Estimates, from a fitted model

For each compound: ML-estimated band gap E_g [electron volts]; ML-estimated formation enthalpy [eV/atom]
RbY(SO<sub>3</sub>)<sub>2</sub> | 5.8, -2.28
Ag<sub>2</sub>Ga<sub>2</sub>TeS<sub>3</sub> | 2.2, -0.54
Sr(InSe<sub>2</sub>)<sub>2</sub> | 2.4, -1.14
Cs<sub>2</sub>WO<sub>3</sub> | 1.9, -1.96
KBaFe<sub>5</sub>O<sub>9</sub> | 2.0, -1.96
Se<sub>0.84</sub>Te<sub>0.16</sub> | 1.5, -0.01
La1.25Mg0.75CrFeO6 | 1.7, -2.80
La5Zr3GaO15 | 5.0, -3.66